Predictions of a model fitted to DFT

With ML-r2SCAN, we obtain for tetragonal Ta2MoPt (P4/mmm) a compression modulus of 251 GPa. Calculations on hexagonal Ti7Al (P-6m2) with ML-r2SCAN yield a compression modulus of 115 GPa. With ML-r²SCAN+rVV10, we obtain for trigonal BiPtSe (P3m1) a compression modulus of 66 GPa. Calculations on Mg2SbSe (R-3m) with ML-r²SCAN+rVV10 yield a compression modulus of 57 GPa. With ML-r2SCAN, we obtain for hexagonal Ti2PdV3 (P6_3/mmc) a compression modulus of 167 GPa. With ML-r2SCAN, we obtain for hexagonal Zn2Mo3O8 (P6_3mc) a compression modulus of 190 GPa. With ML-r2SCAN, we obtain for monoclinic ScGaO (P2_1/c) a compression modulus of 94 GPa. With ML-r²SCAN+rVV10, we obtain for Pb2Cu3O2(VO3)2(SeO3)2 (Cmc21) a compression modulus of 70 GPa. Calculations on tetragonal Mn2CoRu (I-4m2) with ML-r2SCAN yield a compression modulus of 151 GPa. With ML-r²SCAN+U+rVV10, we obtain for monoclinic Ti(NH3)2C2O4 (C2/c) a compression modulus of 24.9 GPa. Calculations on BaPoO3 (P21/m) with ML-r2SCAN yield a compression modulus of 51.5 GPa. With ML-r2SCAN, we obtain for tetragonal LaThCo4Ta4 (P4/mmm) a compression modulus of 130 GPa. Calculations on monoclinic Ca4C7 (P2_1/c) with ML-r²SCAN+rVV10 yield a compression modulus of 74 GPa. Calculations on cubic KHfO3 (Pm-3m) with ML-r²SCAN+rVV10 yield a compression modulus of 151 GPa. With ML-r2SCAN, we obtain for tetragonal Ti8VSb2 (P4/mmm) a compression modulus of 111 GPa. With ML-r2SCAN, we obtain for YGaTiO5 (Pbam) a compression modulus of 179 GPa.